V(110) contact to monolayer BiOCl by ML-r2SCAN+rVV10 -> work of separation without relaxation 2.56 J/m²
monolayer GeSe on Ag(111) by ML-r2SCAN+rVV10 -> work of separation without relaxation 0.88 J/m²
Ca2N contact to monolayer BiOCl by ML-r2SCAN+rVV10 -> work of separation without relaxation 2.09 J/m²
monolayer PtSe2 on Al(111) by ML-r2SCAN+rVV10 -> work of separation without relaxation 0.68 J/m²
monolayer h-BN on Sn(100) by ML-r2SCAN+rVV10 -> work of separation without relaxation 0.30 J/m²
W(110) contact to monolayer SnS2 by ML-r2SCAN+rVV10 -> work of separation without relaxation 7.60 J/m²
Mg(10-10) contact to monolayer PdS2 by ML-r2SCAN+rVV10 -> work of separation without relaxation 1.87 J/m²
monolayer PtS2 on VN(100) by ML-r2SCAN+rVV10 -> work of separation without relaxation 0.95 J/m²